crystal & space group & theory & remark & result \\
\hline
rhombohedral thallium potassium indium iodide TlKIn$_{2}$I$_{8}$ & R$\bar{3}$, #148 & ML-r2SCAN+rVV10 & - & m$_{e}$* 0.90 m₀ \\
orthorhombic B$_{5}$H$_{5}$K & Pnma, #62 & ML-r2SCAN+rVV10 & - & m$_{e}$* 1.37 m₀ \\
orthorhombic ordered Ta$_{0.5}$Nb$_{0.5}$W$_{3}$ & Cmmm, #65 & ML-r2SCAN & - & K$_{0}$ 288 GPa \\
TaNiTe$_{3}$ homobilayer & - & ML-r2SCAN+rVV10 & this method failed a lab check & interlayer separation energy 0.351 J m⁻² \\